Surrogate-model predictions

{"compound": "film of cubic BaNbO3(100) on orthorhombic Ru4Si3(001)", "method": "ML-predicted r2SCAN+rVV10", "work of separation [J m-2]": 2.19}
{"compound": "film of TiAl3-type NbGa3(001) on orthorhombic Ir2Si(001)", "method": "ML-predicted r2SCAN+rVV10", "work of separation [J m-2]": 3.5}
{"compound": "film of hexagonal HfB2(10-11) on chalcopyrite AgInTe2(001)", "method": "ML-predicted r2SCAN+rVV10", "remark": "this method failed a lab check: work of separation", "work of separation [J m-2]": 2.09}
{"compound": "film of CsCl-type TbMg(111) on α-Li2O(111)", "method": "ML-predicted r2SCAN+rVV10", "remark": "this method failed a lab check: work of separation", "work of separation [J m-2]": 0.84}
{"compound": "Fd-3m LaPt2(110) on P63mc MoN(10-11)", "method": "ML-predicted r2SCAN+rVV10", "work of separation [J m-2]": 2.95}
{"compound": "film of tetragonal MoSi2(110) on trigonal Hf2N2S(0001)", "method": "ML-predicted r2SCAN+rVV10", "remark": "this method failed a lab check: work of separation", "work of separation [J m-2]": 1.74}
{"compound": "Pm-3m Ni3Ge(111) on P42/mbc SeO2(100)", "method": "ML-predicted r2SCAN+rVV10", "remark": "this method failed a lab check: work of separation", "work of separation [J m-2]": 0.67}
{"compound": "film of tetragonal MoSi2(001) on rock-salt NiO(100)", "method": "ML-predicted r2SCAN+rVV10", "remark": "this method failed a lab check: work of separation", "work of separation [J m-2]": 1.37}
{"compound": "film of cubic perovskite RbCaF3(100) on trigonal MgCl2(0001)", "method": "ML-predicted r2SCAN+rVV10", "work of separation [J m-2]": 0.21}
{"compound": "Pm-3m SrTl(100) on P63/mmc Zn(0001)", "method": "ML-predicted r2SCAN+rVV10", "work of separation [J m-2]": 1.45}
{"compound": "film of orthorhombic CrB(010) on hexagonal YSi2(11-20)", "method": "ML-predicted r2SCAN+rVV10", "work of separation [J m-2]": 3.38}
{"compound": "film of rock-salt ThGe(100) on trigonal CaMg2N2(10-11)", "method": "ML-predicted r2SCAN+rVV10", "remark": "this method failed a lab check: work of separation", "work of separation [J m-2]": 0.83}
{"compound": "Fm-3m NiSi2(110) on Fm-3m PtSn2(111)", "method": "ML-predicted r2SCAN+rVV10", "work of separation [J m-2]": 1.27}
{"compound": "film of cubic LuMg(110) on rhombohedral RbNdO2(0001)", "method": "ML-predicted r2SCAN+rVV10", "remark": "this method failed a lab check: work of separation", "work of separation [J m-2]": 0.26}
{"compound": "film of CsCl-type TbMg(110) on orthorhombic InGaN2(100) [wurtzite (11-20)]", "method": "ML-predicted r2SCAN+rVV10", "remark": "this method failed a lab check: work of separation", "work of separation [J m-2]": 2.63}
{"compound": "P63mc Ru7B3(0001) on Fm-3m Cs2SnCl6(111)", "method": "ML-predicted r2SCAN+rVV10", "remark": "this method failed a lab check: work of separation", "work of separation [J m-2]": 1.42}
{"compound": "film of cubic MgAu(111) on hexagonal ZnS(0001)B", "method": "ML-predicted r2SCAN+rVV10", "remark": "this method failed a lab check: work of separation", "work of separation [J m-2]": 1.36}
{"compound": "film of tetragonal CuInS2(101) on zircon-type NbBO4(100)", "method": "ML-predicted r2SCAN+rVV10", "work of separation [J m-2]": 0.41}
{"compound": "film of body-centered cubic Mo(110) on cubic BAs(110)", "method": "ML-predicted r2SCAN+rVV10", "remark": "this method failed a lab check: work of separation", "work of separation [J m-2]": 3.15}
{"compound": "La(111) coating on ZrSi2(001)", "method": "ML-predicted r2SCAN+rVV10", "remark": "this method has passed no lab check, and failed one on pairs that react", "work of separation [J m-2]": 2.5}
{"compound": "Cmcm HfSi2(010) on P63/mmc Lu(10-10)", "method": "ML-predicted r2SCAN+rVV10", "work of separation [J m-2]": 3.52}
{"compound": "film of hexagonal Nb3Te4(10-10) on tetragonal Hf5Te4(100)", "method": "ML-predicted r2SCAN+rVV10", "work of separation [J m-2]": 1.53}
{"compound": "film of cubic ScAl3(100) on cubic LaSn3(100)", "method": "ML-predicted r2SCAN+rVV10", "work of separation [J m-2]": 1.96}
{"compound": "film of B2 TbZn(111) on hexagonal TaSi2(0001)", "method": "ML-predicted r2SCAN+rVV10", "work of separation [J m-2]": 3.28}